Q: What does ML-r2SCAN give for Zr4Ti3TeO13 [R3m, #160]?
A: The E_coh with spin-orbit coupling is 6.85 eV atom⁻¹.